Estimated by a model fitted to DFT

With surrogate r²SCAN+rVV10, we obtain for body-centered cubic Nb(100) deposited on hexagonal MoS<sub>2</sub>(0001) (remark: this method failed a lab check: work of separation) a work of separation per unit area of 2.13 J/m².

Calculations on Fm-3m Cu(110) on I4/mmm TiAl3(001) with surrogate r²SCAN+rVV10 yield a work of separation per unit area of 3.28 J/m².

With surrogate r²SCAN+rVV10, we obtain for orthorhombic perovskite BaTiO<sub>3</sub>(100) deposited on orthorhombic InS(100) a work of separation per unit area of 0.64 J/m².

With surrogate r²SCAN+rVV10, we obtain for hexagonal Tc(10-10) deposited on cubic ThO<sub>2</sub>(110) (remark: this method failed a lab check: work of separation) a work of separation per unit area of 1.33 J/m².

With surrogate r²SCAN+rVV10, we obtain for rhombohedral Ba<sub>3</sub>Nb<sub>2</sub>O<sub>8</sub>(0001) deposited on rhombohedral Bi<sub>2</sub>Se<sub>3</sub>(0001) a work of separation per unit area of 0.26 J/m².

With surrogate r²SCAN+rVV10, we obtain for P41212 SiO2(101) on P-3m1 Ba5Nb4O15(0001) a work of separation per unit area of 0.95 J/m².

With surrogate r²SCAN+rVV10, we obtain for Fd-3m Fe3O4(100) on Cmcm LaRh(010) a work of separation per unit area of 2.17 J/m².

With surrogate r²SCAN+rVV10, we obtain for I-42d ZnSnSb2(110) on Fm-3m BaF2(110) a work of separation per unit area of 0.5 J/m².

Calculations on orthorhombic Pb<sub>2</sub>OClF(010) deposited on tetragonal InGaAs<sub>2</sub>(001) [zincblende (100)] with surrogate r²SCAN+rVV10 yield a work of separation per unit area of 0.48 J/m².

With surrogate r²SCAN+rVV10, we obtain for Co2Si-type Ni<sub>2</sub>Ge(001) deposited on tetragonal TiAl<sub>3</sub>(001) a work of separation per unit area of 4.28 J/m².

With surrogate r²SCAN+rVV10, we obtain for hexagonal Dy(10-10) deposited on tetragonal K<sub>2</sub>HgO<sub>2</sub>(001) (remark: this method failed a lab check: work of separation) a work of separation per unit area of 1.48 J/m².

With surrogate r²SCAN+rVV10, we obtain for cubic Ta<sub>3</sub>Al<sub>2</sub>C(110) deposited on rhombohedral Ni<sub>3</sub>S<sub>2</sub>(01-12) a work of separation per unit area of 4.39 J/m².

With surrogate r²SCAN+rVV10, we obtain for rhombohedral MgTiO<sub>3</sub>(01-12) deposited on B1 NaH(100) a work of separation per unit area of 0.59 J/m².

With surrogate r²SCAN+rVV10, we obtain for W(110) in contact with wurtzite-type GaN(11−20) (remark: this method failed its lab check) an interface separation energy of 3.13 J/m².

Calculations on orthorhombic ZrSi(001) deposited on cubic CeO<sub>2</sub>(111) with surrogate r²SCAN+rVV10 (remark: this method failed a lab check: work of separation) yield a work of separation per unit area of 2.07 J/m².

Calculations on rhombohedral TlErS<sub>2</sub>(0001) deposited on rhombohedral RbLuO<sub>2</sub>(0001) with surrogate r²SCAN+rVV10 yield a work of separation per unit area of 0.47 J/m².

Calculations on P63/mmc Ti3SiC2(0001) on Cmcm SrSn(010) with surrogate r²SCAN+rVV10 yield a work of separation per unit area of 1.73 J/m².

Calculations on tetragonal Ni<sub>3</sub>P(101) deposited on tetragonal NbRu(110) with surrogate r²SCAN+rVV10 yield a work of separation per unit area of 4.42 J/m².

With surrogate r²SCAN+rVV10, we obtain for Im-3m Na(111) on P63/mmc Mg(0001) a work of separation per unit area of 0.69 J/m².

With surrogate r²SCAN+rVV10, we obtain for cubic Li<sub>2</sub>Te(110) deposited on cubic GaAs(110) a work of separation per unit area of 0.38 J/m².

With surrogate r²SCAN+rVV10, we obtain for P63/mmc Hf(10-11) on I41/amd Mo2N(001) a work of separation per unit area of 4.53 J/m².

With surrogate r²SCAN+rVV10, we obtain for Re(0001) in contact with calcite-type CaCO<sub>3</sub>(10−14) (remark: this method failed a lab check: a work of adhesion's change between two substrates) an interface separation energy of 0.97 J/m².

Calculations on trigonal SrZn<sub>2</sub>P<sub>2</sub>(10-11) deposited on rhombohedral BiI<sub>3</sub>(01-12) with surrogate r²SCAN+rVV10 yield a work of separation per unit area of 0.39 J/m².

With surrogate r²SCAN+rVV10, we obtain for NaCl-type PaN(111) deposited on cubic SrO(100) (remark: this method failed a lab check: work of separation) a work of separation per unit area of 1.06 J/m².